ML estimates for possibly hypothetical materials (not first-principles results):

ML-r2SCAN+rVV10 run on Al4SnAs2Te [I-42m] finished: isotope-pure κ_ph at T = 300 K, averaged over directions (BTE, r2SCAN) = 33 W/(m·K)
ML-DFT (r2SCAN) run on gittinsite (CaZrSi2O7) finished: high-frequency relative permittivity = 3.2